Learned estimates of DFT results for known or invented materials (not simulated directly)

With ML-HSE06, we obtain for CaSb2F12 [P-1] an electronic dielectric constant of 2.01.